Properties predicted by machine learning for known or invented materials (not simulated directly)

compound; symmetry; method; result
Nb2Cr2C3; C2/m; ML-r2SCAN, from the Fermi surface; mean free-carrier plasma frequency ω_pl 2.5 eV
Al3F5O11Rb6; Imm2; ML-DFT-HSE06; electronic contribution to the dielectric constant 2.1